Estimated by a model fitted to DFT

Pm-3m YZn(110) on F-43m GaSb(110) by estimated r²SCAN+rVV10 (remark: this method failed a lab check: work of separation) -> work of separation 1.89 J/m²
Fm-3m YP(100) on Pm-3m ZrRh3(100) by estimated r²SCAN+rVV10 -> work of separation 3.99 J/m²
P-3m1 Sb2Te(0001) on Fd-3m ZrW2(110) by estimated r²SCAN+rVV10 -> work of separation 2.89 J/m²
P21/m ZrS3(001) on Pnma BaCu2Se2(001) by estimated r²SCAN+rVV10 -> work of separation 0.45 J/m²
cubic ZrC(100) on L12 Ni₃Si(111) by estimated r²SCAN+rVV10 -> work of separation 2.87 J/m²
hexagonal Ti₂AlC(0001) on rhombohedral MgB₉N(0001) by estimated r²SCAN+rVV10 (remark: this method failed a lab check: work of separation) -> work of separation 3.66 J/m²
Ti(0001) on Ta-ended TaN(10−11) (tungsten carbide structure) by estimated r²SCAN+rVV10 (remark: this method has passed no lab check, and failed one on pairs that react) -> work of separation 4.6 J/m²
tetragonal Mo₂B(211) on orthorhombic LaRh(001) by estimated r²SCAN+rVV10 -> work of separation 2.99 J/m²
Pm-3m Sc3InN(110) on Fm-3m Ag(100) by estimated r²SCAN+rVV10 -> work of separation 2.01 J/m²
fcc Pt(110) on trigonal Ti₂O(011̄1) by estimated r²SCAN+rVV10 -> work of separation 4.82 J/m²
hexagonal FeSn(101̄0) on bcc W(100) by estimated r²SCAN+rVV10 -> work of separation 3.6 J/m²
Ta(110) on RhSi(110) (FeSi structure) by estimated r²SCAN+rVV10 (remark: this method has passed no lab check, and failed one on pairs that react) -> work of separation 4.2 J/m²
tetragonal Co₂B(110) on tetragonal AgLaOS(001) by estimated r²SCAN+rVV10 (remark: this method failed a lab check: work of separation) -> work of separation 2.61 J/m²
film of La(111) on HfO₂(001) (tetragonal zirconia structure) by estimated r²SCAN+rVV10 (remark: this method failed a lab check: a work of adhesion's change between two substrates) -> work of separation 1.83 J/m²
hexagonal NbSi₂(0001) on cubic ZrMo₂(111) by estimated r²SCAN+rVV10 -> work of separation 4.87 J/m²
trigonal Ni₂In₃(0001) on orthorhombic Fe₃C(010) by estimated r²SCAN+rVV10 -> work of separation 3.03 J/m²